compound, space group, system, method, remark, result
TlCrCd3Bi6S14, "P-1, triclinic", -, ML-G0W0 with spin-orbit coupling, -, estimated band gap 1.32 eV
monolayer SnSe2 on V(110), -, -, ML-r2SCAN+rVV10, -, rigid work of separation 6.87 J/m²
amorphous As2Se82S16, -, -, ML-DFT (r2SCAN), a learned potential made the glass, ε_s 7.48
Mg8Pt, I4/mmm, -, ML-DFT (r2SCAN), -, estimated band gap 0.00 eV
InBa4N3, P63/mmc, "neutral N vacancy, N-rich", ML-DFT (r2SCAN), -, formation energy 0.44 eV
HgNb15N16, "Fmm2, orthorhombic", (110) surface plane, ML-DFT (r2SCAN), -, surface energy per unit area 2.32 J/m²
AgInSnSe4, "Imma, orthorhombic", -, ML-r2SCAN+rVV10, -, "isotropic average of the lattice thermal conductivity tensor at room temperature without isotopic disorder (phonon Boltzmann equation, r2SCAN meta-GGA) 1.65 W/(m K)"
Ba6Ce3Mg8InFe12, "P-3m1, trigonal", -, ML-DFT (r2SCAN), -, estimated band gap 0.00 eV